These calculated values have been blurred a little, so none is exact

{"compound": "HfO₂", "space_group": "Pca2₁, no. 29", "system": "F–Sc complex (F_O–Sc_Hf)", "method": "approximate DFT-HSE06", "remark": "the host may rearrange around Sc_Hf(+1)", "binding energy (Fermi level at the host's own trapped hole's level, positive = bound) [eV]": -0.09}